MnSmSi2(150) surface (No. 63) by ML-r²SCAN -> electron work function 3.81 eV
LuYO4 (No. 156), Y on the Lu site by ML-HSE (remark: further charges may be stable) -> transition level ε(0/+) measured from the VBM 0.64 eV
K2SnTe3 (P-1) by ML-r2SCAN+rVV10 -> hole effective mass mh* 1.55 m_0
ErAs/O-terminated diamond (001) by ML-r2SCAN with HSE06 band edges (remark: this method failed a lab check; 4f levels left out) -> n-SBH 3.67 eV
aluminum antimonide (AlSb) (No. 216), Mg-on-Al substitution by ML-r2SCAN+rVV10 with HSE06 band edges (remark: further charges may be stable) -> transition level ε(-/0) measured from the VBM 0.05 eV
PaNaAg2Se4 (No. 82) by ML-r²SCAN -> shear modulus of elasticity 8.3 GPa
As24P2Pd4Se3S24 (No. 5) by ML-r2SCAN+rVV10 (remark: without LO-TO splitting) -> highest-frequency Γ mode without LO–TO splitting 500 1/cm
Pt2Mg3Sr4 (No. 12) by ML-r²SCAN -> bulk modulus B0 27.8 GPa
AlNb12As3 (No. 47) by ML-r²SCAN -> plasma frequency ωp 2.91 eV
Ru(0001) on Al2SiO5(001) (andalusite structure) by ML-r2SCAN+rVV10 (remark: this method failed a lab check) -> work of interfacial separation per unit area 1.12 J m⁻²
Pr2AlO3N (Immm), neutral Pr vacancy, Pr-rich by ML-r²SCAN -> energy of formation 8.34 eV
Cu6SrAs4(211) surface (No. 139) by ML-RPBE -> RPBE-calculated hydrogen adsorption energy ΔE_H* 0.03 eV
amorphous 43.3B2O3·23.3Al2O3·33.3ZrO2 by ML-r2SCAN+rVV10 (remark: a learned potential made the glass) -> Young's modulus 84 GPa
a-Si0.66Al0.23Zr0.11O1.394N0.327 by ML-r2SCAN with HSE06's shift (remark: a learned potential made the glass; this method failed a lab check) -> estimated Tauc optical gap 4.62 eV
tin(II) telluride (SnTe) (No. 62), Ru-on-Sn substitution by ML-HSE (remark: further charges may be stable) -> transition level ε(-/0) measured from the VBM 0.30 eV
Ge3O3N2 (No. 2), vacant O site by ML-HSE (remark: further charges may be stable) -> transition level ε(0/+) measured from the VBM 1.75 eV